# Machine-learning estimates for known or invented materials (not calculations)

With ML-r2SCAN, we obtain for Ru in dilute solid solution in bct In a solution energy relative to the elemental solute of 1.3 eV.